Output of a DFT surrogate for real and hypothetical materials (not calculations)

| compound | space group | theory | α_h |
|---|---|---|---|
| BiO3Sm3 | C2/m | ML-r²SCAN | 1.16 |